Surrogate-model predictions

Compound	Symmetry	System	Theory	Remark	Result
zinc-blende GaAs	F-43m	C atom at an interstitial site paired with an extra, interstitial Cl atom	surrogate HSE06	shallow levels aren't counted	thermodynamic charge transition level (+1/0) from the valence band 0.7 eV
rhombohedral LaAlO3	-	B substituting for La next to an extra, interstitial C atom	ML-predicted HSE06	shallow levels aren't counted	transition level above valence band (0/-1) 3.84 eV
wurtzite GaN	-	Re at a site normally held by Ga immediately neighbouring Y at a site normally held by Ga	surrogate HSE06	shallow levels aren't counted	+3/+2 charge-state transition energy above the VBM 0.63 eV
hexagonal La2O3	-	complex of P in place of one O atom and substitutional Ti on the La sublattice	ML-HSE06	shallow levels aren't counted	transition level above valence band (+4/+2) 2.4 eV
monoclinic HfO2	P21/c	interstitial Cr next to interstitial N	ML-estimated HSE06	shallow levels aren't counted	E(-2/-3) − E_VBM 4.62 eV
m-ZrO2	-	complex of indium at a zirconium site and molybdenum replacing a zirconium atom	surrogate HSE06	shallow levels aren't counted	ε(+1/0) − E_V 2.95 eV
zinc-blende GaP	F-43m	La substituting for Ga and Zr on the Ga sublattice side by side	ML-HSE06	shallow levels aren't counted	energy of the 0/-1 transition above the valence band top 2.16 eV
HfZrO4	Pc	nearest-neighbor pair of substitutional Li on the Zr sublattice and an Al_Zr substitution, an ordered alloy	ML-estimated HSE06	shallow levels aren't counted	-2/-4 level relative to the VBM 2.07 eV
α-quartz SiO2	P3221	Ba on the Si sublattice in the first coordination shell of Be occupying one Si site	estimated HSE06	shallow levels aren't counted	transition level for -3/-4 relative to the VBM 5.1 eV
wurtzite AlN	-	O interstitial next to Re at a site normally held by Al	estimated HSE06	shallow levels aren't counted	0/-1 level relative to the VBM 3.43 eV
alpha-Al2O3	-	La on Al's site next to Se on O's site	ML-HSE06	shallow levels aren't counted	energy of the +4/+3 transition above the valence band top 0.33 eV
zinc-blende ZnTe	-	C on Te's site next to a vacancy of Zn	ML-HSE06	shallow levels aren't counted	-3/-4 level relative to the VBM 1.64 eV
tetragonal SrTiO3	I4/mcm	K_Sr-Li_Sr complex	ML-estimated HSE06	shallow levels aren't counted	E(-1/-2) − E_VBM 0.47 eV
germanium	-	S on Ge's site next to interstitial Li	ML-predicted HSE06	shallow levels aren't counted	ε(+1/-1) above the valence band maximum 0.73 eV
silicon	-	F_Si-Zn_Si pair	ML-HSE06	shallow levels aren't counted	ε(0/-1) referenced to the valence band edge 0.91 eV
bixbyite Y2O3	-	Ba on Y's site next to a vacancy of Y	estimated HSE06	shallow levels aren't counted	thermodynamic -2/-3 level above the valence band 2.23 eV
C	Fd-3m	Se on C's site next to interstitial Co	ML-estimated HSE06	shallow levels aren't counted	transition level above valence band (+1/0) 3.4 eV
fluorite CaF2	-	one Sb atom in place of a host Ca atom and a single P atom replacing F side by side	estimated HSE06	shallow levels aren't counted	0/-1 level, VBM-referenced 5.15 eV
anatase (TiO2)	-	N_O-F_i complex	ML-estimated HSE06	shallow levels aren't counted	thermodynamic +4/-2 level above the valence band 2.27 eV
zinc-blende InP	F-43m	nearest-neighbour pair of one Ga atom in place of a host P atom and substitutional I on the P site	ML-HSE06	shallow levels aren't counted	+2/+1 charge-state transition energy above the VBM 0.4 eV
4H-SiC	P63mc	nearest-neighbor pair of Ta in place of one Si atom and O substituting for C	ML-predicted HSE06	shallow levels aren't counted	ε(+3/+2) referenced to the valence band edge 0.9 eV
hexagonal BN	-	Si atom occupying a B site beside Re substituting for B	estimated HSE06	shallow levels aren't counted	position of the +1/0 level above the VBM 2.97 eV
molybdenite (MoS2)	P63/mmc	single Zn atom replacing Mo as a nearest neighbour of substitutional Cl on the S site	estimated HSE06	shallow levels aren't counted	ε(0/-1) − E_V 0.25 eV
MgO	Fm-3m	nearest-neighbor pair of a vacant oxygen site and fluorine at an oxygen site	estimated HSE06	shallow levels aren't counted	location of ε(+1/0) above the valence band edge 6.43 eV
cuprite Cu2O	-	Si in place of one Cu atom beside Ag at a Cu site	ML-HSE06	shallow levels aren't counted	+1/0 charge-state transition energy above the VBM 1.52 eV
β-Ga2O3	-	1NN complex of the Co_i defect with the Li_Ga substitutional defect	ML-HSE06	shallow levels aren't counted	+2/+1 level, VBM-referenced 0.53 eV
wurtzite BeO	P63mc	Br_O-Sc_Be complex	ML-predicted HSE06	shallow levels aren't counted	+2/0 charge-state transition energy above the VBM 6.44 eV
rutile GeO2	P42/mnm	interstitial H immediately neighbouring the H interstitial	ML-HSE06	shallow levels aren't counted	+2/0 thermodynamic level (from VBM) 3.52 eV
β-Si3N4	-	1NN complex of an extra Si atom between lattice sites with H at an interstitial site	ML-HSE06	shallow levels aren't counted	ε(+1/0) − E_V 3.6 eV
bixbyite In2O3	-	nearest-neighbor pair of Ti substituting for In and C replacing an In atom	ML-predicted HSE06	shallow levels aren't counted	energy of the +3/+2 transition above the valence band top 0.22 eV
rutile SnO2	P42/mnm	substitutional Ge on the Sn sublattice beside Be in place of one Sn atom	ML-predicted HSE06	shallow levels aren't counted	ε(0/-1) above the valence band maximum 1.17 eV
hafnon (HfSiO4)	-	first-neighbour pair formed by the Na-on-Si substitution and the Nb-on-Si substitution	ML-HSE06	shallow levels aren't counted	transition level for -2/-3 relative to the VBM 5.6 eV